Estimates, from a fitted model

For each compound: ML-estimated elastic constant C11 [gigapascals]; ML-estimated Hill shear modulus [GPa]; ML-estimated thermal conductivity k [W/(m K)]; ML-estimated heat of formation [eV/atom]; ML-estimated bulk modulus [GPa]
ScCu5 170, 50, 68, -0.18, 120
K<sub>2</sub>TeF<sub>6</sub> 39, 11, 1.0, -2.59, 22
V<sub>0.87</sub>Ta<sub>0.13</sub> 240, 44, 23, -0.05, 160
BeSe<sub>0.9</sub>S<sub>0.1</sub> 140, 54, 28, -0.98, 90
Zn<sub>2</sub>As 90, 26, 9, -0.17, 63
Nb0.3Mo0.7 380, 90, 100, -0.07, 240
CsIF<sub>2</sub> 20, 7.4, 0.69, -1.98, 15
CoI3 26, 8, 1.1, -0.26, 14
NaCl-type HfO 430, 110, 21, -2.72, 220
EuCu<sub>4</sub>Ir<sub>2</sub> 210, 54, 25, -0.17, 140
NaSrBr<sub>3</sub> 39, 10, 0.74, -2.22, 21
Ba<sub>3</sub>Ta<sub>2</sub>Co<sub>2</sub>SO<sub>13</sub> 150, 46, 1.7, -2.67, 100
KCaF3 110, 28, 4.4, -3.74, 50
Ir<sub>0.2</sub>Ni<sub>0.8</sub>C<sub>0.97</sub> 340, 100, 17, 0.12, 230
CaP<sub>2</sub> 90, 33, 2.9, -0.87, 50
Cu<sub>2</sub>FeGa 140, 47, 32, -0.06, 130